Calculated results with some random noise added

Q: What does approximate HSE06 give for the B_Al-N_i complex in wurtzite AlN (space group P63mc)?
A: The binding energy (positive if they attract) (B_Al(0) + N_i(0) → B_Al–N_i(0)) is 2.24 eV.

Q: What does approximate HSE06 give for Ti on Hf's site next to a vacancy of O in baddeleyite-type HfO2?
A: The energy lowering upon pairing, Ti_Hf(-1) + v_O(0) → Ti_Hf–v_O(-1) is 0.28 eV.

Q: What does approximate HSE06 give for F in place of one O atom paired with a F atom occupying an O site in Hf0.5Zr0.5O2 in hafnia's polar orthorhombic form, with Hf and Zr in alternate (001) planes?
A: The binding energy (positive if they attract) (F_O(+1) + F_O(+1) → F_O–F_O(+2)) is 0.24 eV.

Q: What does approximate HSE06 give for the N_O-F_i pair in crystalline InGaZnO4, with Ga and Zn ordered in rows (remark: N_O–F_i(+1) can rearrange into a lower defect; the host may rearrange around N_O–F_i(+1); N_O–F_i can rearrange into a lower defect; the host may rearrange around N_O(+2); F_i can rearrange into a lower defect)?
A: The binding energy (positive if they attract) (N_O(+2) + F_i(-1) → N_O–F_i(+1)) is 2.05 eV.

Q: What does approximate HSE06 give for Si-site vanadium complexed with a Si monovacancy in 4H-SiC (remark: vanadium_Si–v_Si can rearrange into a lower defect; v_Si can rearrange into a lower defect)?
A: The binding energy (vanadium(Si)^-1 + V(Si)^-1 -> (vanadium(Si)–V(Si))^-2, positive if bound) is 0.33 eV.